Properties predicted by machine learning for known or invented materials (not calculations):

orthorhombic ZnCrRhO4 (space group Imma, #74); ML-r2SCAN+U; Weiss constant θ -14 K
triclinic SrZr15O31 (space group P1, #1); ML-r2SCAN shifted to the HSE06 gap; birefringence (λ = 589 nm) 0.060
monoclinic MgW2O7 (space group P21/c, #14), T/K = 300; ML-DFT (r2SCAN); lattice heat conductivity 1.72 W/(m K)
monoclinic Hf3Mo3Si (space group C2/m, #12); ML-DFT (r2SCAN); ⟨ε_2^inter⟩ (800–2500 nm) 47.3
Y5Ir4Al (space group P4/mmm); ML-DFT (r2SCAN); bandwidth of hyperbolic dispersion 0.000 eV
LaNiZn6 (space group P4/mmm); ML-DFT (r2SCAN); ω_p,max 5.28 eV
rhombohedral IrTe6F3 (space group R-3c, #167); ML-DFT (r2SCAN); r2SCAN band gap before spin-orbit correction 1.17 eV
orthorhombic Ag2ZnSnSe2S2 (space group Fmm2, #42), T/K = 300; ML-r2SCAN+rVV10; median lifetime of heat-carrying phonons 3.67 ps
monoclinic Sr2Zn (space group C2/m, #12); ML-DFT (r2SCAN); Im ε_inter at ħω = 5 eV 2.23
monoclinic CrUCl4 (space group C2/c, #15); ML-r2SCAN+U; frequency of the highest phonon mode 298 cm^-1
B12H12O6P2 (space group P21/c); ML-r2SCAN+rVV10; E(VB) − E(VB−1) 0.000 eV
tetragonal Ag3OsBa4 (space group I-42m, #121); ML-DFT (r2SCAN); Im ε_inter at ħω = 1.5 eV 16.7
LaIr3Zn2 (space group P6/mmm); ML-DFT (r2SCAN); Im ε_inter at ħω = 0.5 eV 78
orthorhombic CoTa6Nb (space group Amm2, #38); ML-DFT (r2SCAN); volume per atom 17.0 Å³/atom
rhombohedral ZnCu3Sb4 (space group R3m, #160); ML-r2SCAN+rVV10; dip reflectance 48.4 %
tetragonal CaBiCo2Si2 (space group P4mm, #99); ML-DFT (r2SCAN); ρ_calc 6.50 g/cc